Machine-learning estimates, not calculations

| Compound | Theory | Work of separation [J/m²] |
|---|---|---|
| hexagonal Pd2Si(0001) on a cubic SrHg(111) substrate | ML-predicted r²SCAN+rVV10 | 2 |